Formula	Space group	System	Theory	Remark	Result
ScRh/β-Ga₂O₃(100) metal-semiconductor junction	-	-	ML-r²SCAN with HSE06 band edges	this method failed a lab check	electron barrier 0.1 eV
monoclinic KNbPdTe₃	P2₁/m, monoclinic	-	ML-r²SCAN+rVV10	-	bulk modulus 32 GPa
Rh2CoPd	P4/mmm	(221) surface	ML-RPBE	-	adsorption energy of N by RPBE -0.2 eV
Dy₀.₆Si₀.₄O₁.₀₃N₀.₄₄/Si	-	-	ML-r²SCAN with hybrid band edges	a learned potential made the glass; this method failed a lab check; 4f levels left out	electron barrier 1.7 eV
cubic BiInTi₂	Fm-3m, cubic	-	ML-PBEsol with spin–orbit coupling	-	phonon-limited resistivity at 300 K 57 μΩ cm
triclinic Hf₂I₆Ni₃O₂₄U	P-1, triclinic	-	ML-r²SCAN+U	-	estimated band gap 2.1 eV
a-Co–Mo–B (65 at.% Co, 16 at.% Mo and 19 at.% B)	-	-	ML-r2SCAN	a learned potential made the glass	formation energy 0.1 eV/atom
junction between Ge and Ga₀.₁₂₅Al₀.₈₇₅Sb, (001) orientation, at the in-plane lattice constant of Si	-	-	ML-HSE06 with spin–orbit coupling	this method failed a lab check	hole barrier from the first layer into the second -0.1 eV
Fm-3m CoSi2(110) on Pn-3m Cu2O(110)	-	-	ML-r²SCAN+rVV10 with HSE06 band edges	this method failed a lab check	electron barrier 1.0 eV
hexagonal TiB₂(0001) on top of ScB₄(100) [P4/mbm]	-	-	ML-r²SCAN+rVV10	this method failed a lab check	work of separation 4.3 J/m²
F-43m AlSb(111)A on R-3m CuCrO2(1-102)	-	-	ML-r²SCAN+rVV10	this method failed a lab check	work of separation 1.3 J/m²
B1 NaI(100)/tetragonal Cu₂HgGeS₄(110) junction, lattice match 3	-	-	ML-r²SCAN+rVV10 with HSE06 band edges	-	valence offset (film less substrate) -0.7 eV
rhombohedral KNb₃O₁₂Se₂	R32, rhombohedral	-	ML-r²SCANh	-	static permittivity 22
orthorhombic InLaO₃	Pnma, orthorhombic	Cl substituting for O	ML-HSE06	further charges may be stable	transition level above valence band (+1/0) 4.4 eV
melt-quenched amorphous In₀.₆₇Ge₀.₁₈Zn₀.₁₅Ox	-	-	ML-r2SCAN	a learned potential made the glass	static dielectric constant 15
monoclinic H₃₄C₃₅O₉	Pm, monoclinic	-	ML-r²SCAN+rVV10	-	estimated band gap 2.4 eV